Surrogate-model predictions

Task: estimate the estimated r²SCAN+rVV10 result for Ga(010) in contact with ReO₃(110) (remark: this method has passed no lab check, and failed one on pairs that react).
Answer: work of separation 0.97 J/m²

Q: What does estimated r²SCAN+rVV10 give for perovskite NdRhO₃(100) on top of tetragonal Ga₂AsP(112) [zincblende (110)]?
A: The work of separation is 1.84 J/m².

Task: estimate the estimated r²SCAN+rVV10 result for hexagonal MoTe₂(0001) on top of antifluorite Na₂Te(111).
Answer: work of separation 0.24 J/m²

Q: What does estimated r²SCAN+rVV10 give for fluorite-type PtIn₂(111) on top of tetragonal CdAs₂(100) (remark: this method failed a lab check: work of separation)?
A: The work of separation is 1.26 J/m².

Q: What does estimated r²SCAN+rVV10 give for Im-3m Mo(100) on I-42d SiO2(001) (remark: this method failed a lab check: work of separation)?
A: The work of separation is 2.48 J/m².

Q: What does estimated r²SCAN+rVV10 give for tetragonal Nb₅Te₄(100) on top of cubic ScPtSb(110) (remark: this method failed a lab check: work of separation)?
A: The work of separation is 1 J/m².

Q: What does estimated r²SCAN+rVV10 give for Fm-3m ZrB12(110) on R-3c LaAlO3(11-20) (remark: this method failed a lab check: work of separation)?
A: The work of separation is 2.34 J/m².

Task: estimate the estimated r²SCAN+rVV10 result for hexagonal ScB₂(11-20) on top of trigonal CaI₂(0001) (remark: this method failed a lab check: work of separation).
Answer: work of separation 0.31 J/m²

Task: estimate the estimated r²SCAN+rVV10 result for V(110) in contact with NaF(110) (remark: this method failed a lab check: a work of adhesion's change between two substrates).
Answer: work of separation 0.81 J/m²

Q: What does estimated r²SCAN+rVV10 give for Fm-3m Li2S(111) on Fm-3m HfO2(110)?
A: The work of separation is 1.38 J/m².

Task: estimate the estimated r²SCAN+rVV10 result for rhombohedral LaCuO₃(01-12) on top of orthorhombic Ag₂O₃(010) (remark: this method failed a lab check: work of separation).
Answer: work of separation 2.47 J/m²

Task: estimate the estimated r²SCAN+rVV10 result for Cmcm ScSi(010) on Pm-3m HoRh(111).
Answer: work of separation 3.01 J/m²

Task: estimate the estimated r²SCAN+rVV10 result for cubic HfPdSn(100) on top of wurtzite-derived Mg₂PN₃(100).
Answer: work of separation 1.12 J/m²

Q: What does estimated r²SCAN+rVV10 give for cubic RuAl(110) on top of rhombohedral BiAlO₃(11-20) (remark: this method failed a lab check: work of separation)?
A: The work of separation is 2.65 J/m².

Task: estimate the estimated r²SCAN+rVV10 result for bcc Li(111) on top of cubic ScAl₃(111).
Answer: work of separation 1.53 J/m²

Q: What does estimated r²SCAN+rVV10 give for fcc Pd(100) on top of B2 TiTc(111)?
A: The work of separation is 4.88 J/m².

Task: estimate the estimated r²SCAN+rVV10 result for Tl(0001) on W-ended W2B(001) (CuAl2 structure) (remark: this method has passed no lab check, and failed one on pairs that react).
Answer: work of separation 2.21 J/m²

Q: What does estimated r²SCAN+rVV10 give for WC-type MoP(0001) on top of hexagonal Zn(0001)?
A: The work of separation is 3.57 J/m².

Q: What does estimated r²SCAN+rVV10 give for P63/mmc Ru2B3(10-12) on Fm-3m Rh(100)?
A: The work of separation is 4.84 J/m².

Task: estimate the estimated r²SCAN+rVV10 result for Pm-3m TbHg(111) on P-6m2 GaSe(0001) (remark: this method failed a lab check: work of separation).
Answer: work of separation 1.28 J/m²

Task: estimate the estimated r²SCAN+rVV10 result for SiO₂(100) (P4₃2₁2) on top of cubic PbSe(111).
Answer: work of separation 1.47 J/m²

Q: What does estimated r²SCAN+rVV10 give for Ir(111) in contact with Al-terminated Ti₂AlN(0001) (remark: this method has passed no lab check, and failed one on pairs that react)?
A: The work of separation is 4.81 J/m².

Q: What does estimated r²SCAN+rVV10 give for hexagonal Mg(0001) on top of tetragonal CuInS₂(101) (remark: this method failed a lab check: work of separation)?
A: The work of separation is 1.15 J/m².

Q: What does estimated r²SCAN+rVV10 give for monoclinic NbAs₂(10-1) on top of rock-salt TbN(100) (remark: this method failed a lab check: work of separation)?
A: The work of separation is 1.1 J/m².

Task: estimate the estimated r²SCAN+rVV10 result for tetragonal CoPt(100) on top of β-Ta₂N(10-10).
Answer: work of separation 4.48 J/m²

Task: estimate the estimated r²SCAN+rVV10 result for R-3m RbLuSe2(0001) on Fm-3m Cs2ZrCl6(110).
Answer: work of separation 0.22 J/m²

Q: What does estimated r²SCAN+rVV10 give for Pm-3m LuPd(110) on I4/mcm Ta2Si(112)?
A: The work of separation is 3.34 J/m².

Task: estimate the estimated r²SCAN+rVV10 result for cubic LuS(100) on top of hexagonal Ti₂GaC(0001).
Answer: work of separation 2.47 J/m²

Q: What does estimated r²SCAN+rVV10 give for β-TeO₃(10-11) on top of trigonal Sm₂O₂S(0001)?
A: The work of separation is 2.29 J/m².

Q: What does estimated r²SCAN+rVV10 give for hexagonal PdTe(10-10) on top of orthorhombic ScAlO₃(100) (remark: this method failed a lab check: work of separation)?
A: The work of separation is 0.46 J/m².

Task: estimate the estimated r²SCAN+rVV10 result for V(110) in contact with Al-terminated AlB₂(0001) (remark: this method has passed no lab check, and failed one on pairs that react).
Answer: work of separation 4.18 J/m²

Task: estimate the estimated r²SCAN+rVV10 result for TiN(001) in contact with La₂O₃(0001) (remark: this method failed a lab check: a work of adhesion's change between two substrates).
Answer: work of separation 1.02 J/m²